Ir3Pt4Sr2Ge (space group P-4m2, tetragonal) by ML-r2SCAN => density 14.1 g/cm³
Sc2Ni9Au (space group P4/mmm) by ML-r2SCAN => resistivity times mean free path along best axis 11.6 ×10⁻¹⁶ Ω m²
SrIrO3 (space group C2221) by ML-r2SCAN => lowest plasma frequency 0.64 eV
TiSrO4 (space group I41/a, tetragonal) by ML-r2SCAN => minimum lattice thermal conductivity 1.13 W/(m K)